Formula; Symmetry; Case; Functional; Workfunction [eV]
Sc6Al3Ge7Te2; I-4m2; (001) surface; ML-r2SCAN+rVV10; 5.0